Properties predicted by machine learning for materials that may not exist.

Crystal  Symmetry  Functional  Reflectance below the gap
ordered Ba0.5Sr0.5AgP  P-3m1  ML-r2SCAN and r2SCAN+rVV10  0.288